Surrogate-model predictions

| formula | method | remark | result |
|---|---|---|---|
| ReB$_2$(10$\bar{1}$0)/AgMg(110) interface | surrogate r2SCAN+rVV10 | this method has passed no lab check, and failed one on pairs that react | separation work 3.04 J/m^2 |
| cubic LaZn(111)/tetragonal FePd(001) | surrogate r2SCAN+rVV10 | - | ideal work of separation (W$_{sep}$) 2.98 J/m^2 |
| hexagonal Ti$_3$Se$_4$(10$\bar{1}$0)/hexagonal Ru$_7$B$_3$(10$\bar{1}$0) | surrogate r2SCAN+rVV10 | - | ideal work of separation (W$_{sep}$) 2.96 J/m^2 |
| fluorite CaF$_2$(110)/orthorhombic Sr$_2$Ta$_2$O$_7$(010) | surrogate r2SCAN+rVV10 | - | ideal work of separation (W$_{sep}$) 1.43 J/m^2 |
| trigonal AgScSe$_2$(10$\bar{1}$2)/orthorhombic BaSi$_2$O$_5$(100) | surrogate r2SCAN+rVV10 | - | ideal work of separation (W$_{sep}$) 0.56 J/m^2 |
| monoclinic TaSb$_2$(20$\bar{1}$)/cubic Fe(110) | surrogate r2SCAN+rVV10 | - | ideal work of separation (W$_{sep}$) 2.75 J/m^2 |
| orthorhombic Cu$_2$SnTe$_3$(101)/rhombohedral Bi$_4$Se$_3$(0001) | surrogate r2SCAN+rVV10 | - | ideal work of separation (W$_{sep}$) 0.46 J/m^2 |
| MgWO$_4$($\bar{1}$11)/TiN(001) interface | surrogate r2SCAN+rVV10 | this method failed a lab check: a work of adhesion's change between two substrates | separation work 1.06 J/m^2 |
| fcc Pt(110)/tetragonal Sn(100) | surrogate r2SCAN+rVV10 | - | ideal work of separation (W$_{sep}$) 3.69 J/m^2 |
| cubic LaNi$_2$(100)/bcc Li(110) | surrogate r2SCAN+rVV10 | - | ideal work of separation (W$_{sep}$) 1.52 J/m^2 |
| hexagonal Pd$_2$Si(10$\bar{1}$0)/cubic CaO(100) | surrogate r2SCAN+rVV10 | this method failed a lab check: work of separation | ideal work of separation (W$_{sep}$) 1.23 J/m^2 |
| orthorhombic SrSn(001)/orthorhombic Nb$_2$C(100) | surrogate r2SCAN+rVV10 | - | ideal work of separation (W$_{sep}$) 2.11 J/m^2 |
| Pm-3m ErMg(110) on P6/mmm ZrB2(0001) | surrogate r2SCAN+rVV10 | - | ideal work of separation (W$_{sep}$) 4.21 J/m^2 |
| Pnma SrRuO3(010) on Pm-3m VRh3(110) | surrogate r2SCAN+rVV10 | - | ideal work of separation (W$_{sep}$) 4 J/m^2 |
| zinc-blende AlSb(100)/cubic HfPdSn(100) | surrogate r2SCAN+rVV10 | - | ideal work of separation (W$_{sep}$) 2.55 J/m^2 |
| tetragonal ZnSnAs$_2$(110)/hexagonal BN(0001) | surrogate r2SCAN+rVV10 | - | ideal work of separation (W$_{sep}$) 0.26 J/m^2 |
| Y$_2$Si$_2$O$_7$(110)/Os(0001) interface | surrogate r2SCAN+rVV10 | this method failed a lab check: a work of adhesion's change between two substrates | separation work 1.05 J/m^2 |
| hexagonal TaB$_2$(10$\bar{1}$1)/hexagonal Cr$_2$AlC(0001) | surrogate r2SCAN+rVV10 | - | ideal work of separation (W$_{sep}$) 4.55 J/m^2 |
| cubic V$_3$Ge(100)/rhombohedral MgPSe$_3$(0001) | surrogate r2SCAN+rVV10 | this method failed a lab check: work of separation | ideal work of separation (W$_{sep}$) 2.29 J/m^2 |
| Pm-3m FeRh(100) on Fd-3m PrMg2(100) | surrogate r2SCAN+rVV10 | - | ideal work of separation (W$_{sep}$) 3.15 J/m^2 |
| I-42d ZnCN2(110) on Fm-3m HgF2(110) | surrogate r2SCAN+rVV10 | - | ideal work of separation (W$_{sep}$) 0.85 J/m^2 |
| Td-WTe$_2$(001)/hexagonal SrAg$_5$(11$\bar{2}$1) | surrogate r2SCAN+rVV10 | - | ideal work of separation (W$_{sep}$) 0.86 J/m^2 |
| cubic Ba$_3$SnO(111)/hexagonal Ti$_5$Si$_3$(0001) | surrogate r2SCAN+rVV10 | - | ideal work of separation (W$_{sep}$) 2.25 J/m^2 |
| hexagonal Ti$_2$AlC(0001)/L12 NbIr$_3$(111) | surrogate r2SCAN+rVV10 | - | ideal work of separation (W$_{sep}$) 5.43 J/m^2 |